Rough figures, taken from calculations and perturbed at random.

Note that the approximate DFT-HSE06 binding energy Eb (isolated defects minus complex) for neutral pair from neutral constituents for Mg at the Hf position next to Sr at the Hf position (Mg_{Hf}–Sr_{Hf}) in HfO2 (No. 29) (remark: the host may rearrange around Mg_Hf–Sr_Hf(0); the host may rearrange around Mg_Hf(0)) is about 1.71 eV.
As for the interface of Al0.6875Ga0.3125As with Al0.5Ga0.5As0.8125P0.1875, (001) orientation, at the in-plane lattice constant of GaAs, the barrier height for electrons going from Al0.6875Ga0.3125As to Al0.5Ga0.5As0.8125P0.1875 with approximate HSE06 + SOC comes out at 0.00 eV.
When hexagonal NbSe2(0001)/rhombohedral Pd20Te7(10-11) is treated with approximate r2SCAN+rVV10, the work of separation is 1.0 J/m².
The approximate DFT-r2SCAN impurity energy in bulk Si0.75Ge0.25 relative to bulk silicon for Cu as an interstitial at the interface of Si0.75Ge0.25 on Si(110) (1.19×10¹⁴ per cm²) (remark: the alloy is an ordered stand-in) is about 0.17 eV.
In the approximate DFT-r2SCAN description of Zr at the Si position next to F at an interstitial site (Zr_{Si}–F_{i}) in alpha-quartz SiO2 (remark: Zr_Si–F_i(+1) can rearrange into a lower defect; Zr_Si–F_i can rearrange into a lower defect; the host may rearrange around Zr_Si–F_i(+1); F_i(+1) can rearrange into a lower defect; F_i can rearrange into a lower defect), the binding energy Eb (isolated defects minus complex) for (Zr_{Si}–F_{i})⁺ from Zr_{Si}⁰ + F_{i}⁺ is 0.72 eV.
The approximate DFT-HSE06 prediction for the binding energy Eb (isolated defects minus complex) for (C_{Al}–Ca_{Al})³⁺ from C_{Al}²⁺ + Ca_{Al}⁺ of C at the Al position next to Ca at the Al position (C_{Al}–Ca_{Al}) in alpha-Al2O3 (No. 167) is 0.70 eV.
The binding energy Eb (isolated defects minus complex) for (Cl_{O}–H_{i})²⁺ from Cl_{O}⁺ + H_{i}⁺ that approximate DFT-HSE06 assigns to Cl at the O position next to H at an interstitial site (Cl_{O}–H_{i}) in α-Al2O3 (No. 167) is about 0.07 eV.
Turning to Ca at the Al position next to Ga at the Al position (Ca_{Al}–Ga_{Al}) in AlN, the approximate PBE0 binding energy Eb (isolated defects minus complex) for (Ca_{Al}–Ga_{Al})⁰ from Ca_{Al}⁰ + Ga_{Al}⁰ amounts to -0.08 eV.
The short answer is that the approximate r2SCAN+rVV10 with HSE06 band edges barrier height for holes going from GaSe to PdS2 for the PdS2/GaSe vdW heterojunction (remark: this method failed a lab check: barrier for holes) is -0.61 eV.
For BL TaTe4I (remark: this method failed a lab check: work of separation), the work of separation expected from approximate r2SCAN+rVV10 is about 0.49 J/m².
The approximate DFT-HSE06 functional places the binding energy Eb (isolated defects minus complex) for neutral pair from neutral constituents for S at the N position next to Zn at the Ga position (S_{N}–Zn_{Ga}) in GaN at about 3.8 eV.
For BiOI on HfNI (remark: unreliable, as it has next to no gap), approximate r2SCAN+rVV10 with HSE06 band edges gives the barrier height for electrons going from HfNI to BiOI as about -1.5 eV.
According to approximate DFT-HSE06, the barrier to long-range migration in three dimensions for S migration by the interstitial mechanism in BN (F-43m, zinc-blende, charge 0) equals about 4.89 eV.
